Values estimated by a neural network for possibly hypothetical materials.

With ML-r²SCAN, we obtain for amorphous ZrO$_2$ with a Ru$_3$Al metal gate (remark: a learned potential made the glass) an unrelaxed work of adhesion of 2.34 J/m².

With ML-HSE06 + SOC, we obtain for the GaAs/AlGaAs (62.5% Al) heterojunction, pseudomorphic on GaSb(110) (remark: this method failed a lab check) a valence band offset E$_v$(GaAs) − E$_v$(Al$_{0.625}$Ga$_{0.375}$As) of 0.30 eV.

With ML-r²SCAN, we obtain for AlN (0001) contacted by ZrRuSi an interfacial energy σ of 2.03 J/m².

With ML-RPBE, we obtain for a Li$_8$CaCd$_4$(110) slab (Cm, no. 8) a ΔE_OOH* (RPBE) of 1.69 eV.